Crystal & Symmetry & Functional & Result \\
\hline
hexagonal HfNi$_3$ & P6/mmm & ML-r2SCAN, quasi-harmonic to first order & average linear CTE at 300 K (r2SCAN) 9.3 ×10⁻⁶ K⁻¹ \\
orthorhombic Cu$_4$Ge & Imma & ML-r2SCAN meta-GGA & orientation-averaged linear expansion coefficient α(300 K) 18.3 ×10⁻⁶ K⁻¹ \\
cubic NiGaN & F$\bar{4}$3m & ML-r2SCAN, quasi-harmonic to first order & average linear CTE at 300 K (r2SCAN) 10.0 ×10⁻⁶ K⁻¹ \\
NiPt2 & Pbam & ML-r2SCAN, quasi-harmonic to first order & average linear CTE at 300 K (r2SCAN) 10.7 ×10⁻⁶ K⁻¹ \\
orthorhombic HfNiAs$_2$ & Pnma & ML-r2SCAN, quasi-harmonic to first order & average linear CTE at 300 K (r2SCAN) 11.3 ×10⁻⁶ K⁻¹ \\
tetragonal Hf$_3$Ir$_4$Zn & P4/mmm & ML-r2SCAN, quasi-harmonic to first order & average linear CTE at 300 K (r2SCAN) 7.9 ×10⁻⁶ K⁻¹ \\
tetragonal VZn$_3$ & I4/mmm & ML-r2SCAN meta-GGA & orientation-averaged linear expansion coefficient α(300 K) 14.6 ×10⁻⁶ K⁻¹ \\
tetragonal Sr$_4$Ca$_{11}$ZnO$_{16}$ & I4/mmm & ML-r2SCAN, quasi-harmonic to first order & average linear CTE at 300 K (r2SCAN) 13.5 ×10⁻⁶ K⁻¹ \\
orthorhombic MnCoGe$_2$ & Pmmm & ML-r2SCAN, quasi-harmonic to first order & average linear CTE at 300 K (r2SCAN) 16.6 ×10⁻⁶ K⁻¹ \\
hexagonal Dy$_3$NiGaS$_7$ & P6$_3$ & ML-r2SCAN+rVV10, quasi-harmonic to first order & average linear CTE at 300 K (r2SCAN) 10.3 ×10⁻⁶ K⁻¹ \\
rhombohedral ScBO$_3$ & R$\bar{3}$c & ML-r2SCAN meta-GGA & orientation-averaged linear expansion coefficient α(300 K) 4.9 ×10⁻⁶ K⁻¹ \\
cubic ZrC & Fm$\bar{3}$m & ML-r2SCAN meta-GGA & orientation-averaged linear expansion coefficient α(300 K) 5.7 ×10⁻⁶ K⁻¹ \\
tetragonal Hf$_3$Ge$_2$ & P4/mbm & ML-r2SCAN meta-GGA & orientation-averaged linear expansion coefficient α(300 K) 8.1 ×10⁻⁶ K⁻¹ \\
Ba3V3Cu9IrO17 & I4/mcm & ML-r2SCAN meta-GGA & orientation-averaged linear expansion coefficient α(300 K) 9.3 ×10⁻⁶ K⁻¹ \\
orthorhombic YMnO$_3$ & Cmcm & ML-r2SCAN, quasi-harmonic to first order & average linear CTE at 300 K (r2SCAN) 8.6 ×10⁻⁶ K⁻¹ \\
cubic CaSc$_2$ & Fd$\bar{3}$m & ML-r2SCAN, quasi-harmonic to first order & average linear CTE at 300 K (r2SCAN) 13.2 ×10⁻⁶ K⁻¹ \\
orthorhombic NbCoGe & Pnma & ML-r2SCAN meta-GGA & orientation-averaged linear expansion coefficient α(300 K) 8.1 ×10⁻⁶ K⁻¹ \\
cubic NiPtCuZn & F$\bar{4}$3m & ML-r2SCAN+rVV10, quasi-harmonic to first order & average linear CTE at 300 K (r2SCAN) 11.8 ×10⁻⁶ K⁻¹ \\
RbTa4C5N & I4/m & ML-r2SCAN meta-GGA & orientation-averaged linear expansion coefficient α(300 K) 5.3 ×10⁻⁶ K⁻¹ \\
tetragonal Nb$_4$CrTi$_3$ & I4/mcm & ML-r2SCAN, quasi-harmonic to first order & average linear CTE at 300 K (r2SCAN) 7.8 ×10⁻⁶ K⁻¹ \\
cubic Mg$_3$SnO & Pm$\bar{3}$m & ML-r2SCAN+rVV10 & orientation-averaged linear expansion coefficient α(300 K) 17.2 ×10⁻⁶ K⁻¹ \\
tetragonal Hf$_4$FeCo & I422 & ML-r2SCAN meta-GGA & orientation-averaged linear expansion coefficient α(300 K) 8.2 ×10⁻⁶ K⁻¹ \\
rhombohedral Y$_{16}$Al$_{15}$VO$_{48}$ & R3m & ML-r2SCAN, quasi-harmonic to first order & average linear CTE at 300 K (r2SCAN) 7.5 ×10⁻⁶ K⁻¹ \\
CaZn7O8 & P3m1 & ML-r2SCAN meta-GGA & orientation-averaged linear expansion coefficient α(300 K) 4.1 ×10⁻⁶ K⁻¹ \\